Estimates, from a fitted model

ML-estimated bandgap [eV]
Sr$_{0.95}$Ba$_{0.05}$F$_{2}$ | 10.69
RbVS$_{2}$O$_{7}$ | 2.43
Ga$_{1.9}$Cu$_{0.13}$S$_{2.87}$ | 2.61
Rb2AgBi(IBr2)2 | 2.14
BaGa6Se10 | 2.60
GdS$_{2}$NO$_{4}$ | 4.38
Cs$_{2}$RbVCl$_{6}$ | 2.54
Mg(YS$_{2}$)$_{2}$ | 3.31
Na$_{0.5}$Ge$_{0.95}$Sn$_{0.05}$Pb$_{1.75}$S$_{4}$ | 2.03
CaSi$_{3}$Sn$_{6}$Bi$_{2}$S$_{16}$ | 1.69
CsTbBaTe3 | 2.18
Cs$_{2}$Se$_{2}$Cl$_{6}$ | 2.61
BaGa2As4O14 | 4.27
RbGaSe$_{3}$ | 2.05
BaTi$_{0.8}$V$_{1.2}$SeO$_{8}$ | 2.60
BaY$_{0.6}$Lu$_{0.4}$FeO$_{4}$ | 2.10